{"formula": "La3Ga4Cl3O9", "sg": "P-3", "xc": "ML-r2SCAN meta-GGA", "strongest infrared line [cm-1]": 477}
{"formula": "Zr3Ba2S8", "sg": "C2/m, monoclinic", "xc": "ML-r2SCAN+rVV10 and r2SCAN", "strongest infrared line [cm-1]": 172}
{"formula": "Ca8RaBa3Te12", "sg": "P-3m1, trigonal", "xc": "ML-r2SCAN+rVV10 and r2SCAN", "strongest infrared line [cm-1]": 144}
{"formula": "Sn2In2CuLiS8", "sg": "Imm2, orthorhombic", "xc": "ML-r2SCAN meta-GGA", "strongest infrared line [cm-1]": 241}